Estimates from a network trained on simulations.

We ran ML-r²SCAN+rVV10 on monolayer SnS2 on TiN(100) and found that its unrelaxed work of separation is 1.2 J/m².
When the interface between YGa$_2$ and AlGaSb$_2$(001) is calculated with ML-r²SCAN with HSE06 band edges (remark: this method failed a lab check), the electron barrier is 0.3 eV.